Estimated by a model fitted to DFT

{"compound": "LaNi2(110)/ScNbO4(110)", "method": "ML-estimated r²SCAN+rVV10", "remark": "this method failed a lab check: work of separation", "work of separation [J/m²]": 1.9}
{"compound": "OsAl2(001)/RbHoSe2(11-20)", "method": "ML-estimated r²SCAN+rVV10", "work of separation [J/m²]": 0.98}
{"compound": "Im-3m Ta(110) on Cmcm Zr3AlN(001)", "method": "ML-estimated r²SCAN+rVV10", "work of separation [J/m²]": 3.68}
{"compound": "Pm-3n W(110) on Pnna GeAsSe(001)", "method": "ML-estimated r²SCAN+rVV10", "remark": "this method failed a lab check: work of separation", "work of separation [J/m²]": 2.61}
{"compound": "HfB12(100)/Cu(110)", "method": "ML-estimated r²SCAN+rVV10", "work of separation [J/m²]": 3.2}
{"compound": "TaSe3(001)/Y3Al5O12(110)", "method": "ML-estimated r²SCAN+rVV10", "remark": "this method failed a lab check: work of separation", "work of separation [J/m²]": 0.77}
{"compound": "Ru2B3(10-12)/YGe(001)", "method": "ML-estimated r²SCAN+rVV10", "work of separation [J/m²]": 2.74}
{"compound": "Cd(0001)/Ti5Si3(0001)", "method": "ML-estimated r²SCAN+rVV10", "work of separation [J/m²]": 2.04}
{"compound": "Si(100)/AlInP2(001) [zincblende (100)]", "method": "ML-estimated r²SCAN+rVV10", "work of separation [J/m²]": 1.54}
{"compound": "BaNbO3(100)/TiAl(110)", "method": "ML-estimated r²SCAN+rVV10", "work of separation [J/m²]": 2.64}
{"compound": "TaN(10-11) [P-6m2]/HfIr3(100)", "method": "ML-estimated r²SCAN+rVV10", "work of separation [J/m²]": 5.44}
{"compound": "Ca3Ti2O7(100)/LaN(100)", "method": "ML-estimated r²SCAN+rVV10", "work of separation [J/m²]": 1.94}
{"compound": "Hf(0001)/ScAuSn(110)", "method": "ML-estimated r²SCAN+rVV10", "remark": "this method failed a lab check: work of separation", "work of separation [J/m²]": 3.18}
{"compound": "R-3m KLuS2(10-11) on P-3m1 CaMg2N2(0001)", "method": "ML-estimated r²SCAN+rVV10", "work of separation [J/m²]": 0.38}
{"compound": "LiYF4(112) covered by Sn(100)", "method": "ML-estimated r²SCAN+rVV10", "remark": "this method failed a lab check: a work of adhesion's change between two substrates", "work of separation [J/m²]": 0.28}
{"compound": "Th(111)/PtSi(100)", "method": "ML-estimated r²SCAN+rVV10", "work of separation [J/m²]": 3.68}